TiN(100)/ML HfSe2; ML-r2SCAN+rVV10; unrelaxed work of separation W_sep 0.90 J m⁻²
monolayer h-BN on Bi(0001); ML-r2SCAN+rVV10; unrelaxed work of separation W_sep 0.23 J m⁻²
NbN(100)/ML BiOI; ML-r2SCAN+rVV10; unrelaxed work of separation W_sep 0.69 J m⁻²
TiSe2/ML MoSSe (S side down); ML-r2SCAN+rVV10; unrelaxed work of separation W_sep 0.28 J m⁻²
Cd(0001)/ML MoSe2; ML-r2SCAN+rVV10; unrelaxed work of separation W_sep 0.47 J m⁻²
VTe2/ML BiOI; ML-r2SCAN+rVV10; unrelaxed work of separation W_sep 0.23 J m⁻²
NiSi2(110)/ML InSe; ML-r2SCAN+rVV10; unrelaxed work of separation W_sep 0.33 J m⁻²
monolayer phosphorene on ZrN(100); ML-r2SCAN+rVV10; unrelaxed work of separation W_sep 1.40 J m⁻²
ZrSiSe/ML Sb2Te3; ML-r2SCAN+rVV10; unrelaxed work of separation W_sep 0.31 J m⁻²
monolayer PbI2 on ZrSiTe; ML-r2SCAN+rVV10; unrelaxed work of separation W_sep 0.19 J m⁻²
Zn(0001)/ML SnS; ML-r2SCAN+rVV10; unrelaxed work of separation W_sep 0.54 J m⁻²
monolayer Bi2Te3 on VS2; ML-r2SCAN+rVV10; unrelaxed work of separation W_sep 0.29 J m⁻²
monolayer h-BN on Ru(10-11); ML-r2SCAN+rVV10; unrelaxed work of separation W_sep 0.66 J m⁻²
HfN(100)/ML α-In2Se3 (tetrahedral In down); ML-r2SCAN+rVV10; unrelaxed work of separation W_sep 2.12 J m⁻²
Ni(111)/ML SnO; ML-r2SCAN+rVV10; unrelaxed work of separation W_sep 1.76 J m⁻²
VSe2/ML MoSe2; ML-r2SCAN+rVV10; unrelaxed work of separation W_sep 0.32 J m⁻²